Machine-learning estimates, not calculations

When the complex formed by interstitial vanadium and a sodium atom occupying a titanium lattice site in rutile TiO2 is calculated with ML-HSE06 hybrid DFT, the E_bind (positive = bound) for (Na(Ti)–vanadium(i))³⁻ formed from Na(Ti)³⁻ + vanadium(i)⁰ is 0.29 eV.

When the complex formed by interstitial carbon and a fluorine monovacancy in fluorite CaF2 is calculated with ML-predicted HSE06 hybrid DFT, the E_bind (positive = bound) for (V(F)–C(i))¹⁺ formed from V(F)¹⁺ + C(i)⁰ is 1.03 eV.

When interstitial Cl next to interstitial Na in diamond cubic Si [Fd-3m] is calculated with ML-HSE06 hybrid DFT, the E_bind (positive = bound) for (Cl(i)–Na(i))¹⁺ formed from Cl(i)⁰ + Na(i)¹⁺ is 0.31 eV.

We ran estimated HSE06 hybrid DFT on the complex formed by a rhenium atom occupying a zirconium lattice site and a gallium atom occupying a zirconium lattice site in m-ZrO2 and found that its E_bind (positive = bound) for (Ga(Zr)–Re(Zr))¹⁻ formed from Ga(Zr)¹⁻ + Re(Zr)⁰ is 0.15 eV.

We ran ML-estimated HSE06 hybrid DFT on Au on C's site next to P on C's site in C [Fd-3m] and found that its E_bind (positive = bound) for (Au(C)–P(C))¹⁺ formed from Au(C)⁰ + P(C)¹⁺ is 0.75 eV.

We ran ML-HSE06 hybrid DFT on the complex formed by an arsenic monovacancy and a chlorine atom occupying an arsenic lattice site in zinc-blende GaAs and found that its E_bind (positive = bound) for EF = Ev + Eg/2 is 0.93 eV.

We ran ML-HSE06 hybrid DFT on the complex formed by a lanthanum atom occupying an aluminum lattice site and a beryllium atom occupying an aluminum lattice site in wurtzite AlN and found that its E_bind (positive = bound) for (Be(Al)–La(Al))¹⁺ formed from Be(Al)⁰ + La(Al)¹⁺ is 0.89 eV.

We ran ML-HSE06 hybrid DFT on the complex formed by a sulfur atom occupying a nitrogen lattice site and a carbon atom occupying a silicon lattice site in beta-Si3N4 [P63/m] and found that its E_bind (positive = bound) for (C(Si)–S(N))³⁻ formed from C(Si)²⁻ + S(N)¹⁻ is 3.12 eV.

We ran surrogate HSE06 hybrid DFT on the complex formed by interstitial vanadium and a native sulfur interstitial in 2H-MoS2 [P63/mmc] and found that its E_bind (positive = bound) for (S(i)–vanadium(i))²⁺ formed from S(i)⁰ + vanadium(i)²⁺ is 0.75 eV.

When the complex formed by interstitial sodium and a barium atom occupying a silicon lattice site in quartz (SiO2) [P3221] is calculated with ML-predicted HSE06 hybrid DFT, the E_bind (positive = bound) for (Ba(Si)–Na(i))⁰ formed from Ba(Si)¹⁻ + Na(i)¹⁺ is 1.92 eV.

We ran estimated HSE06 hybrid DFT on the complex formed by a tantalum atom occupying an indium lattice site and a carbon atom occupying an indium lattice site in zinc-blende InP and found that its E_bind (positive = bound) for (C(In)–Ta(In))³⁺ formed from C(In)¹⁺ + Ta(In)²⁺ is -0.23 eV.

We ran ML-predicted HSE06 hybrid DFT on the complex formed by interstitial carbon and an iron atom occupying a gallium lattice site in wurtzite GaN and found that its E_bind (positive = bound) for EF = Ev + Eg/2 is 0.82 eV.